Estimates, from a fitted model

For each compound: ML-estimated atomic volume [Å³]; ML-estimated isotropic shear modulus [gigapascals]
Nb2Si8Rh9 is 13.60, 99
KTiO3 is 13.13, 50
rhombohedral Pd4Cs3 (space group R-3) is 30.7, 9.4
BaCuGe2O6 is 14.37, 32.0
Cs7Sr4N45 is 17.98, 10.6
SrGeSeO6 is 12.70, 54
Ba7H7Br2CuNO is 22.7, 17.0
CuLaO4Pb is 13.80, 55
cubic LiB6Cl6 (space group Pa-3) is 18.20, 9.3
Li0.5Zn0.58Ge1.5Ga0.42N3 is 11.44, 89
Rb5SnAs3 is 37.0, 8.1
Ag0.7Cu1.3CdGeSe4 is 23.9, 20.1
Sc2Pd3 is 16.80, 40.6
BeFeSiHO5 is 9.36, 67
Sn4Cu3O8 is 14.07, 32.8
GeF3 is 14.84, 14.5